Estimated by a model fitted to DFT

## monoclinic HfO2 in P21/c, complex of substitutional strontium on the hafnium sublattice and a chromium interstitial
ML-estimated HSE06 results
binding energy (positive if they attract) (Sr_Hf(-2) + Cr_i(+2) → Sr_Hf–Cr_i(0)): 1.42 eV